Estimates for ideal, clean interfaces

{"formula": "orthorhombic CoGe2(201) covered by cubic Rh2P(110)", "xc": "ML-r2SCAN+rVV10", "work per unit area to separate the interface into two free surfaces [J/m²]": 2.9}
{"formula": "orthorhombic Cu3Al(001) covered by hexagonal Sr(10-11)", "xc": "ML-r2SCAN+rVV10", "work per unit area to separate the interface into two free surfaces [J/m²]": 2}
{"formula": "Pnna BiNbO4(010) on P4/mbm KAlF4(102)", "xc": "ML-r2SCAN+rVV10", "work per unit area to separate the interface into two free surfaces [J/m²]": 0.5}
{"formula": "orthorhombic NiB(010) covered by orthorhombic PtGe(001)", "xc": "ML-r2SCAN+rVV10", "work per unit area to separate the interface into two free surfaces [J/m²]": 2.3}
{"formula": "trigonal SrMg2As2(0001) covered by hexagonal V2GaC(0001)", "xc": "ML-r2SCAN+rVV10", "remark": "this method failed a lab check: work of separation", "work per unit area to separate the interface into two free surfaces [J/m²]": 2.2}
{"formula": "cubic CsPbBr3(110) covered by cubic NiAl(110)", "xc": "ML-r2SCAN+rVV10", "remark": "this method failed a lab check: work of separation", "work per unit area to separate the interface into two free surfaces [J/m²]": 0.5}
{"formula": "trigonal La2O2S(01-11) covered by cubic Pt(100)", "xc": "ML-r2SCAN+rVV10", "remark": "this method failed a lab check: work of separation", "work per unit area to separate the interface into two free surfaces [J/m²]": 1.6}
{"formula": "I-42d ZnSiAs2(110) on I4/mcm AgAuF4(110)", "xc": "ML-r2SCAN+rVV10", "work per unit area to separate the interface into two free surfaces [J/m²]": 1.6}
{"formula": "cubic SrHg(100) covered by tetragonal MnGa(001)", "xc": "ML-r2SCAN+rVV10", "work per unit area to separate the interface into two free surfaces [J/m²]": 2.3}
{"formula": "orthorhombic VB(001) covered by hexagonal Tm(0001)", "xc": "ML-r2SCAN+rVV10", "work per unit area to separate the interface into two free surfaces [J/m²]": 3.9}
{"formula": "hexagonal LiPd(10-11) covered by cubic Li(111)", "xc": "ML-r2SCAN+rVV10", "work per unit area to separate the interface into two free surfaces [J/m²]": 1.5}
{"formula": "orthorhombic K2S3(010) covered by orthorhombic V6Si5(010)", "xc": "ML-r2SCAN+rVV10", "remark": "this method failed a lab check: work of separation", "work per unit area to separate the interface into two free surfaces [J/m²]": 2.4}